None of the values below was calculated or measured; each is a machine-learned estimate of what the named method would yield. Some random noise has been added.

Within the ML-predicted HSE06 approximation, the interstitial detachment energy (cost of moving the added interstitial far from the cluster, all species neutral) for interstitial Ag held at the dopant-decorated vacancy PV in Si-I takes the value 4.9 eV.
We report the ML-predicted HSE06 binding energy of the complex for neutral pair from neutral constituents (positive = bound) for interstitial F next to interstitial Ru in diamond-cubic Ge (Fd-3m) as 1.03 eV.
Modelling an interstitial Ru atom bound to a vacancy whose nearest neighbours include two Se in Ge with ML-predicted HSE06, one finds that the incremental binding energy (separate cluster and interstitial minus the combined complex, all neutral) is 2.7 eV.
ML-predicted HSE06 | interstitial Al next to interstitial Cr in diamond cubic Si (Fd-3m) | pair binding energy (energy cost of separating the pair) for neutral pair from neutral constituents | 1.2 eV
Checked the ML-predicted HSE06 binding energy (energy cost of separating the pair) for neutral defects for Ta on Ge's site next to interstitial Fe in diamond-cubic Ge (Fd-3m) and got about 1.8 eV.
With exchange and correlation described by ML-predicted HSE06, the interstitial binding energy (relative to the existing neutral cluster and a distant neutral interstitial, positive if bound) for the Bi2V cluster in elemental silicon (Si) after capturing an extra Ta atom between lattice sites is about 2.0 eV.
